1. amorphous SiO2/HfO2 with an oxide layer of 75% Ba and 25% Tc: ML-r²SCAN (remark: a learned potential made the glass; this method failed a lab check; the HfO2 is largely crystalline) threshold shift -1.055 V
2. trigonal Pt2GaTe3 (platinum gallium telluride) [P-3m1, trigonal], V_Ga⁰, at the Ga-rich extreme: ML-r2SCAN+rVV10 defect formation energy 0.91 eV
3. orthorhombic Li8Sm7Ge10 (lithium samarium germanide) [Cmmm, orthorhombic], (221) surface plane: an ML model of the study of adsorption in HSE06 (starting from r2SCAN's structures) adsorption energy of S by HSE06 -2.49 eV
4. orthorhombic AgMgPSe4 [Pna2_1, orthorhombic], (100) surface plane, from the bulk band edges: ML-HSE06 ionization energy 6.37 eV
5. ZnBeSe2 [R3m], (20-25) surface, from the bulk band edges: ML-r2SCAN+rVV10 ionization energy 5.85 eV
6. orthorhombic Sr6Pm3NbTl2NO6 [Cmcm, orthorhombic], (010) surface plane: ML-r2SCAN+rVV10 surface energy 0.72 J/m2
7. InGaAs (In fraction 0.5)–InAlAs (In fraction 0.3125) heterointerface, (001) orientation, at the in-plane lattice constant of GaAs: ML-HSE06 with spin–orbit coupling (remark: this method failed a lab check) electron barrier from the first layer into the second 0.59 eV
8. amorphous DyNbO4 on 4H-SiC: ML-r2SCAN with hybrid band edges (remark: a learned potential made the glass; this method failed a lab check; 4f levels left out) electron barrier -0.24 eV
9. ScZn on InGaAs2(001): ML-r2SCAN with HSE06 band edges (remark: this method failed a lab check) electron barrier -0.30 eV
10. triclinic Zn6O5 (zinc oxide) [P-1, triclinic], (001) surface plane: ML-r²SCAN ionization energy 4.81 eV
11. orthorhombic Ca2ZnS3 (calcium zinc sulfide) [Cmc2_1, orthorhombic]: ML-r²SCAN shear modulus 16.1 GPa
12. tetragonal YCr2ReMoW2 [P4_2/mnm, tetragonal]: ML-r²SCAN plasma frequency 2.86 eV
13. CaPb3 on InGaP2(001): ML-r2SCAN with HSE06 band edges (remark: this method failed a lab check) electron barrier 0.67 eV
14. amorphous Si8Te65Se27 (at.%): ML-r2SCAN+rVV10 (remark: a learned potential made the glass) formation energy 0.02 eV/atom
15. tetragonal Nd-Cu-Zn compound NdCu2Zn9 [I4_1/amd, tetragonal]: ML-r²SCAN bulk modulus 102 GPa
16. MgZnO (Mg fraction 0.1875)–InAlN (In fraction 0.125) heterointerface, (0001) orientation, at the in-plane lattice constant of ZnO: ML-HSE06 with spin–orbit coupling (remark: this method failed a lab check) electron barrier from the first layer into the second 0.76 eV
17. amorphous Ga19Ge29As10Te35Se7 (at.%): an ML model of a learned potential density 5.11 g/cm³
18. amorphous Hf50Ca50 oxide: ML-r²SCAN (remark: a learned potential made the glass) static dielectric constant 15.7
19. LaAlO3–Ca0.5Pb0.5SnO3 heterointerface, (001) orientation, at the in-plane lattice constant of LaGaO3: an ML model of a dielectric-dependent hybrid with spin–orbit coupling (remark: this method failed a lab check) electron barrier from the first layer into the second -1.21 eV
20. monoclinic Y6V2CoTe9 (yttrium vanadium cobalt telluride) [C2/m, monoclinic]: ML-r²SCAN (remark: without LO-TO splitting) top optical phonon 219 cm-1
21. I41/amd YSi2(001) on P42/mnm TaO2(100): ML-r2SCAN+rVV10 (remark: this method failed a lab check) work of separation 1.27 J/m²
22. rhombohedral Pb(CO3)2 [R-3, rhombohedral]: ML-r²SCAN hole mass 4.4 m_e
23. monoclinic Ag2PdF5 (silver palladium fluoride) [C2/c, monoclinic]: ML-r²SCAN shear modulus 13.1 GPa
24. tetragonal EuSiF7 [P4_122, tetragonal]: ML-r2SCAN and HSE06 static permittivity 6.14
25. Fd-3m LaPt2(111)/R-3m Tl2O(0001) interface: ML-r2SCAN+rVV10 with HSE06 band edges (remark: this method failed a lab check) electron barrier -0.19 eV
26. amorphous Si0.43Al0.38Hf0.19O1.316N0.329: ML-r2SCAN+rVV10 (remark: a learned potential made the glass) formation energy -2.76 eV/atom
27. LaGaO3(120)–NiAl(110) interface: ML-r2SCAN+rVV10 with HSE06 band edges electron barrier 2.13 eV
28. monoclinic AgSn2In3S9 (silver tin indium sulfide) [P2_1/m, monoclinic], V_S⁰, at the S-rich extreme: ML-HSE06+D3 defect formation energy 1.17 eV
29. interface between VCd and a-ZrO2: ML-r²SCAN (remark: a learned potential made the glass; this method failed a lab check) effective work function 3.85 eV
30. SrTm2Se2S2 [Cccm], at 300 K: ML-r2SCAN+rVV10 isotopically pure lattice thermal conductivity 3.20 W/(m K)
31. Ba3SrInAg [R3m]: ML-r²SCAN (remark: without LO-TO splitting) top optical phonon 111 cm-1
32. amorphous Al50Mg27Ta19Se4 oxide: ML-r²SCAN (remark: a learned potential made the glass) formation energy -3.00 eV/atom